Surrogate-model predictions for real and hypothetical materials.

Compound; Symmetry; Functional; net magnetic moment μ [μB per atom]
NiSe; P4/nmm; ML-DFT-r2SCAN; 0.000